ML HfS2 contacted by NbSe2
functional: ML-r²SCAN+rVV10 with HSE06 band edges
remark: this method failed a lab check
n-type Schottky barrier: 0.83 eV

ML PtSe2 contacted by TiN(110)
functional: ML-r²SCAN+rVV10 with HSE06 band edges
remark: this method failed a lab check
n-type Schottky barrier: 0.80 eV

ML BiOBr contacted by graphite
functional: ML-r²SCAN+rVV10 with HSE06 band edges
remark: this method failed a lab check
n-type Schottky barrier: -0.17 eV

ML WSi2N4 contacted by Pb(100)
functional: ML-r²SCAN+rVV10 with HSE06 band edges
remark: this method failed a lab check
n-type Schottky barrier: 0.78 eV